Approximate values from a learned model for known or invented materials:

ML-r²SCAN gives ScHfSi2Ga4 [#38] a shear modulus of 70 GPa.
ML-r²SCAN+rVV10 with HSE06 band edges predicts that a film of M-GdNbO4 (110) on monoclinic Ta2O5 (111) (remark: 4f levels left out) has a valence offset (film less substrate) of 0.10 eV.
ML-LDA predicts that the (001) facet of ScAg3 [#139] has a surface energy of 1.50 J/m².
ML-r²SCAN+rVV10 with HSE06 band edges predicts that 1L-HfSe2/Al (100) (remark: this method failed a lab check) has an electron barrier of 0.26 eV.
ML-r²SCAN+rVV10 with HSE06 band edges predicts that Cmcm InPO4(011) on P63mc AlN(11-20) has a valence offset (film less substrate) of -0.98 eV.
an ML model of a dielectric-dependent hybrid with spin–orbit coupling gives an YAl0.5Sc0.5O3/YAl0.75Sc0.25O3 heterostructure on a (001) BiVO3 substrate (remark: this method failed a lab check) a hole barrier from the first layer into the second of 0.05 eV.
ML-r²SCAN+rVV10 predicts that the hexagonal Ti (10-10)/orthorhombic YF3 (010) interface (remark: this method failed a lab check) has a work of separation of 1.09 J/m².
ML-HSE06 predicts that Mn2Au3Si [#63] has an estimated band gap of 0.00 eV.
ML-r²SCAN+rVV10 with HSE06 band edges gives a film of B1 MgO (100) on NaCl-type NaI (110) a valence offset (film less substrate) of -0.40 eV.
ML-r²SCAN gives a stack with a mixed oxide of tellurium (75%) and zirconium (25%) between amorphous SiO2 and amorphous HfO2 (remark: a learned potential made the glass; this method failed a lab check; the HfO2 is largely crystalline) a threshold shift of -0.718 V.
ML-HSE06 predicts that S incorporated on the N sublattice in BeGaSiN3 [#9] (remark: further charges may be stable) has a transition level above valence band (+1/0) of 4.95 eV.
ML-r²SCAN+rVV10 predicts that the (011) facet of NdInO3 [#4] has a surface energy of 1.39 J/m².